Estimates, from a fitted model

For each compound: ML-estimated dielectric constant; ML-estimated ion-clamped dielectric constant
Sr<sub>5</sub>Ta<sub>3.59</sub>Nb<sub>0.41</sub>O<sub>15</sub>, 34.2 4.1
Ba<sub>3</sub>Ge<sub>6</sub>P<sub>2</sub>Pb<sub>3</sub>O<sub>23</sub>, 17.1 3.4
AuO<sub>6</sub>Tb<sub>3</sub>, 14.8 4.7
NiP2O6, 6.0 2.7
Co$_2$CuIrO$_6$, 15.9 10
ZnNb<sub>2</sub>Sr<sub>3</sub>O<sub>9</sub>, 45.6 4.4
Bi<sub>2</sub>Sr<sub>2</sub>S<sub>3</sub>O<sub>2</sub>, 41.8 8
LaAl<sub>3</sub>Y<sub>4</sub>O<sub>12</sub>, 15.2 3.6
Nb<sub>5</sub>O<sub>6</sub>, 35.5 19
TaSmGeO<sub>6</sub>, 23.9 4.2
Hg<sub>2</sub>Fe<sub>3</sub>K<sub>7</sub>O<sub>10</sub>, 9.9 3.4
AuCsSr<sub>4</sub>O<sub>6</sub>, 12.1 4.0
Ba<sub>2</sub>TaIn<sub>0.9</sub>Al<sub>0.1</sub>La<sub>0.036</sub>O<sub>6.05</sub>, 25.6 4.3
EuCs<sub>2</sub>F<sub>4</sub>, 7.4 2.2
PbSiTeO<sub>6</sub>, 19.9 4.0
PbZr0.21Ti0.79O3, 133 5.8
MoFe<sub>3</sub>Dy<sub>3</sub>O<sub>12</sub>, 23.5 4.9
Mo<sub>0.8</sub>Pd<sub>0.2</sub>Se<sub>2</sub>, 14.5 15
Ba<sub>4</sub>SbPO, 29.7 7.7
FeNi<sub>2</sub>Si<sub>2</sub>O<sub>7</sub>, 8.1 3.3
KTa<sub>0.9</sub>Nb<sub>0.1</sub>O<sub>3</sub>, 490 4.6
Sr<sub>5</sub>Ta<sub>2.62</sub>Nb<sub>1.38</sub>O<sub>15</sub>, 33.8 4.2
Mg<sub>0.95</sub>Zn<sub>0.05</sub>ZrTa<sub>2</sub>O<sub>8</sub> (P2/c, #13), 21.0 4.4
Ti3SnO8, 47.2 5.6
RbBr<sub>0.5</sub>I<sub>0.5</sub>, 4.80 2.5
Cd<sub>0.1</sub>Ca<sub>0.9</sub>O, 12.7 3.6
Ca<sub>0.94</sub>Cd<sub>0.92</sub>Ga<sub>0.16</sub>O<sub>6</sub>Si<sub>1.92</sub>Sr<sub>0.06</sub>, 8.6 3.0
Eu<sub>3</sub>SiSeO<sub>8</sub>, 11.8 3.8
Ce<sub>3</sub>Ca<sub>5</sub>IN<sub>7</sub>, 20.4 6.7
Eu0.15InBi0.85O3, 41.8 5.3
Ba<sub>2</sub>Sm<sub>0.08</sub>Ho<sub>0.92</sub>NbCe<sub>0.018</sub>O<sub>6.04</sub>, 40.4 4.5
Al<sub>0.7</sub>B<sub>0.3</sub>N, 9.5 4.2